Estimates for ideal, clean interfaces

## Li(111) on a CuBS2(103) substrate
surrogate r2SCAN+rVV10 results
remark: this method failed a lab check: work of separation
ideal work of separation (W_sep): 1.53 J/m²

## Ag2F(10-10) on a TaNi2(110) substrate
surrogate r2SCAN+rVV10 results
ideal work of separation (W_sep): 2.72 J/m²

## R-3m PdCoO2(0001) on R-3m Ti5Al2C3(0001)
surrogate r2SCAN+rVV10 results
ideal work of separation (W_sep): 7.02 J/m²

## YZn(100) on a MnGa(001) substrate
surrogate r2SCAN+rVV10 results
ideal work of separation (W_sep): 3.11 J/m²